Estimates, from a fitted model

# ML-estimated formation enthalpy [eV/atom]; ML-estimated Debye characteristic temperature [K]; ML-estimated volume per atom [Å^3]; ML-estimated bulk modulus K [GPa]
CrOF | -2.65 560 10.75 126
Ge2Pt3N2O4 | -0.66 350 12.84 130
La₀.₈In₀.₂Se | -2.00 220 28.6 60
Rb₂PdBr₄ | -1.41 130 37.0 12.1
Fe₀.₄GePd₀.₆Se | -0.38 270 18.28 84
Mn₂.₉₄Hg₀.₀₆N₁.₉₅ | -0.41 490 10.65 137
Ni(BH4)2 | -0.02 360 8.59 19.3
Hg₃S | -0.10 94 24.1 28.7